Estimated by a model fitted to DFT

* tetragonal Pb₂ZrTiO₆(110) [perovskite (100)] covered by orthorhombic YGe(001): ML-predicted r2SCAN+rVV10 (remark: this method failed a lab check: work of separation) W_sep 1.92 J/m^2